compound	theory	remark	work of separation [J m-2]
2L-CuS₂Cl	ML-r²SCAN+rVV10	this method failed a lab check	0.273
2L-Hg₃Mo₂Cl₆	ML-r²SCAN+rVV10	this method failed a lab check	0.258
bilayer ScHCl	ML-r²SCAN+rVV10	this method failed a lab check	0.232
2L-ZrTe	ML-r²SCAN+rVV10	this method failed a lab check	0.493
2L-CdAlS₄	ML-r²SCAN+rVV10	this method failed a lab check	0.308
2L-La₂TeI₂	ML-r²SCAN+rVV10	this method failed a lab check	0.206
2L-ZnPSe₃	ML-r²SCAN+rVV10	this method failed a lab check	0.260
bilayer InSiTe	ML-r²SCAN+rVV10	this method failed a lab check	0.258
bilayer AgSiTeO3F3	ML-r²SCAN+rVV10	this method failed a lab check	0.378
2L-BaBi₂O₄	ML-r²SCAN+rVV10	this method failed a lab check	0.349
bilayer CuC2NH2I	ML-r²SCAN+rVV10	this method failed a lab check	0.254
2L-SnTe₂	ML-r²SCAN+rVV10	this method failed a lab check	0.323
2L-Pd₂InSe₃	ML-r²SCAN+rVV10	this method failed a lab check	0.536
2L-MnS	ML-r²SCAN+rVV10	this method failed a lab check	0.381
2L-Sn₃As₂S₆	ML-r²SCAN+rVV10	this method failed a lab check	0.340
2L-CdPb₂O₂Br₂	ML-r²SCAN+rVV10	this method failed a lab check	0.312